B5Pd16Ru4Zn15 (space group Amm2) was studied in ML-r²SCAN, where its plasma frequency equals 3.1 eV.